A fitted model's guesses for real and hypothetical materials (not simulated directly):

Mg8Ga3 (space group No. 12) was studied in ML-r²SCAN, where its elastic stiffness C12 equals 32 GPa.
Within ML-r²SCAN, Sr2InSnO6 (space group No. 225) is found to have an elastic stiffness C12 of 81 GPa.
Pt3Ni2 (space group No. 127) was studied in ML-r²SCAN, where its elastic stiffness C12 equals 167 GPa.
Ta4GeAs (space group No. 97) was studied in ML-r²SCAN, where its elastic stiffness C12 equals 157 GPa.